Crystal  Space group  Case  Functional  Remark  Result
BaSi2Ge2CO2  #160  -  ML-r2SCAN  -  shear modulus 63 GPa
Li4Al6Ga2AgO3  Fm-3m  (311) surface  ML-r2SCAN  -  work function 3.49 eV
Ni2Ag3K  #38  -  ML-PBEsol  -  resistivity at 300 K 18.0 μΩ cm
SnNiCu2S4  #6  -  ML-r2SCAN+rVV10  -  formation energy -0.40 eV per atom
Ba5Ca2Hf7(CO3)14  R3  -  ML-PBE0  -  estimated band gap 6.08 eV
bilayer CoNiS4  -  -  ML-r2SCAN+rVV10  this method failed a lab check  work of separation 0.791 J/m²
Ba2Sb5Zn5  #38  -  ML-r2SCAN  -  plasma frequency 3.05 eV
Gd2Lu6Ge6W3O33  Fd-3m  -  ML-r2SCAN+U  -  formation energy -2.86 eV per atom